ML-r²SCAN+rVV10 gives the (100) surface of NaInAs (C2/m) an ionization potential of 3.08 eV.
ML-DFT-r2SCAN gives the Fe5Si3(1 1 0) surface (No. 140) a work function of 4.85 eV.